LiOH(001) [P4/nmm] covered by ThIr5(0001) [P6/mmm] / ML-r²SCAN+rVV10 / minimum interfacial distance 2.14 Å
Y2Sc (P4/mmm) / ML-r2SCAN meta-GGA / C33 66 GPa
ZrTaNb2Ni4Pt4 (I-42m) / ML-r2SCAN meta-GGA (remark: probably metallic, and in good metals electrons carry most of the heat) / minimum lattice thermal conductivity 0.92 W m⁻¹ K⁻¹
yttrium orthoniobate (C2/c), at 300 K / ML-r2SCAN meta-GGA / κph 5.0 W m⁻¹ K⁻¹